Machine-learning estimates, not calculations

compound; method; remark; result
P63/mcm Hf5Si3(0001) on P63/mcm Zr5Si3(0001); ML-r²SCAN+rVV10; -; work of interfacial separation 4.6 J/m2
Ir(111) on top of TaN(110) (rock salt type); ML-r²SCAN+rVV10; this method has passed no lab check, and failed one on pairs that react; work of separation (WoS) 4.54 J/m2
AgMg(110) on top of rock salt-structured SrO(110); ML-r²SCAN+rVV10; this method failed a lab check: a work of adhesion's change between two substrates; work of separation (WoS) 1.37 J/m2
CsCl-type VTc(100) on top of cubic SrHg(100); ML-r²SCAN+rVV10; -; work of interfacial separation 2.38 J/m2
Al(111) on Ga2O3(010) (β-gallia structure); ML-r²SCAN+rVV10; this method failed a lab check: a work of adhesion's change between two substrates; work of separation (WoS) 2.19 J/m2
hexagonal Ta2GaC(0001) on top of tetragonal W2B(001); ML-r²SCAN+rVV10; -; work of interfacial separation 5.96 J/m2
tetragonal Fe2B(211) on top of NaCl-type TbAs(100); ML-r²SCAN+rVV10; -; work of interfacial separation 2.08 J/m2
hexagonal PrBr3(10-10) on top of rhombohedral Ba2PCl(0001); ML-r²SCAN+rVV10; -; work of interfacial separation 0.56 J/m2
cubic La2O3(110) on top of tetragonal AlGaAs2(112) [zincblende (110)]; ML-r²SCAN+rVV10; -; work of interfacial separation 1.61 J/m2
I-4 ZnGa2Te4(100) on Fm-3m AgBr(100); ML-r²SCAN+rVV10; -; work of interfacial separation 0.35 J/m2
face-centered cubic Rh(111) on top of tetragonal WSi2(110); ML-r²SCAN+rVV10; -; work of interfacial separation 5.21 J/m2
body-centered cubic Ta(110) on top of orthorhombic AuSn4(001); ML-r²SCAN+rVV10; -; work of interfacial separation 2.94 J/m2